Neural-network predictions for real and hypothetical materials (not simulated directly)

[ML-r²SCAN] Al3Bi3In6La2O30W3 (space group P6_3/mmc): Fröhlich electron-phonon coupling parameter for holes = 5.4
[ML-r2SCAN+rVV10 and r2SCAN] BeFeTe2 (space group P-4m2): Fröhlich electron-phonon coupling parameter for holes = 0.268
[ML-r²SCAN] CaO12Sr2Te3 (space group I4_1/a): Fröhlich electron-phonon coupling parameter for holes = 10.0
[ML-r²SCAN] CaMg2N4Sc2 (space group Cm): Fröhlich electron-phonon coupling parameter for holes = 1.88
[ML-r²SCAN] O6SiW2 (space group R3m): Fröhlich electron-phonon coupling parameter for holes = 1.75
[ML-r²SCAN] Al2In2MgO11Ti2 (space group P-1): Fröhlich electron-phonon coupling parameter for holes = 5.3
[ML-r²SCAN] Al2BaHfN6W (space group P2_1/m): Fröhlich electron-phonon coupling parameter for holes = 2.40
[ML-r²SCAN] Cu2P7 (space group C2/m): Fröhlich electron-phonon coupling parameter for holes = 0.0295
[ML-r2SCAN+rVV10 and r2SCAN] CoGeS3 (space group Cc): Fröhlich electron-phonon coupling parameter for holes = 0.93
[ML-r²SCAN] CeEr3S6 (space group P21/m): Fröhlich electron-phonon coupling parameter for holes = 5.1
[ML-r²SCAN] Bi8Ge3O20Sn (space group C2/c): Fröhlich electron-phonon coupling parameter for holes = 6.1
[ML-r²SCAN] Cu2P2TeSe3 (space group C2): Fröhlich electron-phonon coupling parameter for holes = 0.130
[ML-r²SCAN] InNa3O4Rb2 (space group Pnnm): Fröhlich electron-phonon coupling parameter for holes = 10.1
[ML-r²SCAN] AsMg3N (space group R-3c): Fröhlich electron-phonon coupling parameter for holes = 0.94
[ML-r2SCAN+rVV10 and r2SCAN] BaSrAg2As2 (space group P-3m1): Fröhlich electron-phonon coupling parameter for holes = 0.38
[ML-r²SCAN] GaNb2Pd2Sb (space group I-42d): Fröhlich electron-phonon coupling parameter for holes = 0.177
[ML-r²SCAN] O7TeZn4 (space group F-43m): Fröhlich electron-phonon coupling parameter for holes = 4.4
[ML-r²SCAN] Cu3La4LiS4Se4 (space group P2_1): Fröhlich electron-phonon coupling parameter for holes = 1.53
[ML-r²SCAN] O4Rh2Zn (space group Fd-3m): Fröhlich electron-phonon coupling parameter for holes = 1.21
[ML-r2SCAN+rVV10 and r2SCAN] Br12ClIrTe4 (space group C2/m): Fröhlich electron-phonon coupling parameter for holes = 4.3
[ML-r2SCAN+rVV10 and r2SCAN] Ho4O3Po2S7 (space group P2_12_12_1): Fröhlich electron-phonon coupling parameter for holes = 2.00
[ML-r2SCAN+rVV10 and r2SCAN] AlGaMgS4 (space group Imma): Fröhlich electron-phonon coupling parameter for holes = 1.46
[ML-r²SCAN] CaNaO4P (space group Cmcm): Fröhlich electron-phonon coupling parameter for holes = 7.7
[ML-r²SCAN] BaBiO5P (space group P-1): Fröhlich electron-phonon coupling parameter for holes = 6.2